Rough figures, taken from calculations and perturbed at random

{"formula": "HfO2", "sg": "P21/c", "case": "La migration by the interstitial mechanism, monoclinic, charge +3", "xc": "approximate r2SCAN", "remark": "In r2SCAN a form with the displaced host atom further from the guest, or the host further rearranged, lies up to 0.1 eV below the lowest compact form", "migration barrier Em in the [1 1 0] direction [eV]": 1.81}
{"formula": "orthorhombic Si2N2O", "sg": "Cmc21", "case": "diffusion of interstitial Cu, orthorhombic, 1+ charge state", "xc": "approximate r2SCAN", "migration barrier Em in the [0 0 1] direction [eV]": 0.48}
{"formula": "cubic diamond (C)", "case": "Mg-vacancy complex (V_C–Mg_C)", "xc": "approximate HSE06", "binding energy (positive means attraction) for (Mg_C–V_C)^0 formed from Mg_C^0 + V_C^0 [eV]": 8.53}
{"formula": "hexagonal aluminum nitride AlN", "sg": "P63mc", "case": "diffusion of interstitial Cr, wurtzite, 3+ charge state, unpaired electrons: 3", "xc": "approximate HSE06", "E_mig within the (0 0 1) plane [eV]": 1.9}
{"formula": "alpha-SnO", "sg": "P4/nmm", "case": "O vacancy complexed with a K substitutional on Sn (V_O–K_Sn)", "xc": "approximate HSE06", "binding energy (positive means attraction) for neutral defects [eV]": 0.49}
{"formula": "β-Ga2O3", "sg": "C2/m", "case": "C substitutional on O complexed with an Al substitutional on Ga (C_O–Al_Ga)", "xc": "approximate HSE06", "ε(2-/1-) − Ev [eV]": 3.84}
{"formula": "cubic magnesium oxide MgO", "sg": "Fm-3m", "case": "vacancy-mediated F diffusion on the O sublattice, rock-salt, 1+ charge state", "xc": "approximate r2SCAN", "remark": "At the highest saddle the closed shell isn't the lowest electronic state", "E_mig for 3D diffusion [eV]": 3.84}
{"formula": "monoclinic hafnium zirconium oxide HfZrO4", "sg": "Pc", "case": "W substitutional on Hf complexed with a Sc substitutional on Hf (W_Hf–Sc_Hf), an ordered alloy", "xc": "approximate HSE06", "remark": "some electrons of Sc_Hf–W_Hf(-4) may be the host's own; some electrons of Sc_Hf–W_Hf(-5) may be the host's own", "ε(5-/4-) − Ev [eV]": 5.47}